Estimates for ideal, clean interfaces

{"formula": "Pd7Se2 (001) on top of sodium magnesium fluoride (101)", "xc": "estimated r2SCAN+rVV10", "remark": "this method failed a lab check: work of separation", "work of separation [J/m²]": 0.5}
{"formula": "Cmcm SrSn(111) on Fm-3m ScAs(100)", "xc": "estimated r2SCAN+rVV10", "work of separation [J/m²]": 0.9}
{"formula": "chromium dioxide (100) on top of MgTe2O5 (001)", "xc": "estimated r2SCAN+rVV10", "remark": "this method failed a lab check: work of separation", "work of separation [J/m²]": 0.6}
{"formula": "Nb5Te4 (110) on top of magnesium diboride (10-10)", "xc": "estimated r2SCAN+rVV10", "work of separation [J/m²]": 1.6}
{"formula": "ruthenium disulfide (100) on top of rubidium bromide (100)", "xc": "estimated r2SCAN+rVV10", "work of separation [J/m²]": 0.3}
{"formula": "iridium (100) on top of YMg (100)", "xc": "estimated r2SCAN+rVV10", "work of separation [J/m²]": 4.9}
{"formula": "potassium (110) on top of platinum monogermanide (011)", "xc": "estimated r2SCAN+rVV10", "work of separation [J/m²]": 1.3}
{"formula": "I4/mmm VNi3(001) on Pm-3m K3AuO(100)", "xc": "estimated r2SCAN+rVV10", "remark": "this method failed a lab check: work of separation", "work of separation [J/m²]": 1.2}
{"formula": "gold (100) on top of triiron aluminide (110)", "xc": "estimated r2SCAN+rVV10", "work of separation [J/m²]": 3.6}
{"formula": "ditantalum nitride (0001) on top of neodymium monotelluride (100)", "xc": "estimated r2SCAN+rVV10", "work of separation [J/m²]": 2.4}
{"formula": "C2/m TiO(201) on F-43m AlAs(110)", "xc": "estimated r2SCAN+rVV10", "remark": "this method failed a lab check: work of separation", "work of separation [J/m²]": 1.7}
{"formula": "InGaP2 (112) [zincblende (110)] on top of zinc aluminate (110)", "xc": "estimated r2SCAN+rVV10", "work of separation [J/m²]": 1.2}